Task: estimate the ML-r²SCAN+rVV10 with HSE06 band edges result for the cubic ZnS(110)/AlAs(111)A interface, fit 3.
Answer: valence band offset of ZnS with respect to AlAs -1.02 eV